Estimates, from a fitted model

# ML-estimated band gap [eV]; ML-estimated average volume per atom [Å³]; ML-estimated thermal conductivity [W m⁻¹ K⁻¹]; ML-estimated Young's modulus [gigapascals]
La0.7Ti1.3N0.66O2.28 = 0.8 12.2 2.86 210
AlFeCuS2 = 1.6 16.8 2.50 90
In0.05Fe1.95O3 = 2.2 10.2 9.0 210
Hf0.85Zr0.15O2 = 5.4 11.4 4.51 260
SbAsTe0.95S0.05Se2 = 0.70 27 0.61 44
Rb2S0.99Se0.01 = 2.5 38 1.84 21
K2Ge2Pd = 1.2 29 1.35 34
HgAl4Sb4Se = 1.3 29 3.06 67
BeEu2F8 = 4.6 12.8 2.72 80
Bi2Sr2Te3O2 = 0.9 28 0.98 52
Cu3LiPS4 = 2.6 17.5 1.34 73
LiCd4P3 = 1.0 21 3.06 74
K2Hg3(SiS4)2 = 2.9 25 0.60 34
Bi2SO6 = 3.3 13.5 1.49 90
Li0.35Ni0.65O = 0.9 8.7 8.3 170
Na0.85Rb0.15AsSe2 = 1.9 27 0.82 26
AgGa2LiO4 = 3.0 11.3 4.47 120
Ho0.96Eu0.04O1.4H0.2 = 4.6 13.4 2.46 180
tetragonal SnZnCu2O4 [I-42m] = 1.4 12.9 5.1 90
Ge0.79Sn0.21O2 = 4.3 10.0 24.6 310
Sr0.03Ba2.97N2 = 0.9 27 0.92 36
Zn3Cs2Se4 = 3.2 29 0.85 38
LaZnSO = 3.1 18.3 2.48 110
MgTm2BaO5 = 5.3 13.7 2.05 190
EuCd2As0.04Sb1.96 = 0.49 30 1.88 54
Ba4Sb3S8Cl0.85Br0.15 = 2.1 29 0.68 42
Ga0.56In0.44As = 0.8 25 9.3 90
hexagonal AlCaSr2N3 [P63/mmc] = 2.4 16.7 1.96 110
Sn0.2B1.8O3 = 5.1 10.3 4.98 100
TiS0.8O1.2 = 1.3 14.3 4.91 120
RbGdTe1.84S0.16 = 2.2 37 1.10 42
tetragonal EuCuInSe4 [I-4] = 1.1 25 1.19 47